Machine-learning estimates, not calculations

estimated HSE gives I on P's site next to W on In's site in zinc-blende InP (space group F-43m) (remark: shallow levels aren't counted) a trap level Et − Ev (3+/2+) of 0.55 eV.

ML-predicted r²SCAN predicts that vacancy-mediated Ta diffusion on the Zn sublattice in zinc-blende ZnS (space group F-43m) (doubly negative) has a migration barrier of 1.69 eV.

ML-predicted HSE gives P on S's site next to interstitial Cr in 2H-MoS2 (space group P63/mmc) a pair binding energy (> 0 is attractive) for P_S′ + Cr_i^•• ⇌ (P_S-Cr_i)^• of 1.19 eV.

surrogate HSE gives the (Hf_Ga–Be_Ga) defect complex in gallium arsenide (GaAs) a pair binding energy (> 0 is attractive) for Fermi energy at mid-gap of 0.32 eV.

surrogate r²SCAN gives Mn migration by the vacancy mechanism in ZnO (space group P63mc) (wurtzite, on Zn's site, paired with a vacancy of Zn, charge +1) a migration barrier of 1.48 eV.

ML-predicted HSE predicts that the (V_O–Ca_Be) defect complex in bromellite (BeO) (remark: shallow levels aren't counted) has a trap level Et − Ev (2+/1+) of 4.19 eV.

estimated HSE predicts that the (Fe_i–Ti_W) defect complex in 2H-WSe2 has a pair binding energy (> 0 is attractive) for Fermi energy at mid-gap of 1.48 eV.

ML-predicted HSE predicts that the (V_N–Ta_Al) defect complex in aluminum nitride (AlN) has a pair binding energy (> 0 is attractive) for Ta_Al^• + V_N^× ⇌ (Ta_Al-V_N)^• of 2.38 eV.

estimated HSE gives the (F_C–B_Si) defect complex in 4H-SiC (remark: shallow levels aren't counted) a trap level Et − Ev (2+/1+) of 1.81 eV.

ML-HSE gives the (Na_i–F_O) defect complex in θ-Al2O3 (space group C2/m) a pair binding energy (> 0 is attractive) for neutral defects of 2.14 eV.

ML-estimated HSE gives the (Mn_i–Bi_Si) defect complex in Si a pair binding energy (> 0 is attractive) for neutral defects of 0.44 eV.

ML-estimated HSE predicts that the (N_i–La_Hf) defect complex in monoclinic HfO2 has a pair binding energy (> 0 is attractive) for La_Hf′ + N_i^• ⇌ (La_Hf-N_i)^× of 0.78 eV.

surrogate HSE predicts that Al on In's site next to Zr on Zn's site in InGaZnO4 (space group P2/m) (an ordered alloy) has a pair binding energy (> 0 is attractive) for Fermi energy at the valence band edge of 0.05 eV.

estimated HSE gives the (Cu_i–N_O) defect complex in α-quartz SiO2 (space group P3221) a pair binding energy (> 0 is attractive) for N_O′ + Cu_i′ ⇌ (N_O-Cu_i)′′ of -0.25 eV.

ML-predicted HSE gives the (Cd_Ga–C_Ga) defect complex in gallium phosphide (GaP) a pair binding energy (> 0 is attractive) for Fermi energy at the conduction band edge of 0.05 eV.

surrogate HSE gives the (N_As–F_As) defect complex in CuAu-type In0.5Ga0.5As (chemically ordered alloy) (remark: shallow levels aren't counted) a trap level Et − Ev (1+/0) of 0.49 eV.